Values estimated by a neural network for possibly hypothetical materials

When ZrTe3 deposited on Ge(100) is calculated with ML-r²SCAN with HSE06 band edges (remark: this method failed a lab check), the Φ_Bn is 0.48 eV.